# Predictions of a model fitted to DFT for materials that may not exist (not first-principles results)

Within an ML model of a dielectric-dependent hybrid+SOC, BaSnO3/KTaO3 on PrScO3(001) (remark: this method failed a lab check) is found to have a conduction band offset Ec(KTaO3) − Ec(BaSnO3) of 0.50 eV.
Within an ML model of a dielectric-dependent hybrid+SOC, the KTaO3/La0.5Bi0.5GaO3 heterojunction (substrate: SrTiO3(001)) (remark: this method failed a lab check) is found to have a conduction band offset Ec(La0.5Bi0.5GaO3) − Ec(KTaO3) of 1.14 eV.